Estimates for ideal, clean interfaces

the CrI₃(0001)/ScVO₄(100) interface was studied in ML-estimated r2SCAN+rVV10, where its W_sep equals 0.27 J/m2.
Within ML-estimated r2SCAN+rVV10, the Yb(100)/YPt₂(111) interface is found to have a W_sep of 2.82 J/m2.
the Cu₂CdSiS₄(010)/LaOS(110) interface was studied in ML-estimated r2SCAN+rVV10, where its W_sep equals 0.77 J/m2.
Within ML-estimated r2SCAN+rVV10, the YF₃(010)/TlCl(110) interface is found to have a W_sep of 0.29 J/m2.